Estimated by a model fitted to DFT

{"compound": "c-Si", "system": "interstitial Cr next to interstitial O", "method": "ML-predicted HSE06", "remark": "shallow levels aren't counted", "E(+1/0) − E_VBM [eV]": 1.13}
{"compound": "m-HfO2", "system": "P_O-Re_Hf pair", "method": "ML-HSE06", "remark": "shallow levels aren't counted", "ε(-1/-2) referenced to the valence band edge [eV]": 4.95}
{"compound": "β-Si3N4", "system": "substitutional Be on the Si site paired with substitutional B on the Si site at nearest-neighbour distance", "method": "estimated HSE06", "remark": "shallow levels aren't counted", "ε(-1/-2) above the valence band maximum [eV]": 1.69}
{"compound": "alpha-GaN", "system": "Y in place of one Ga atom next to an extra, interstitial Cu atom", "method": "surrogate HSE06", "remark": "shallow levels aren't counted", "transition level for +2/+1 relative to the VBM [eV]": 0.59}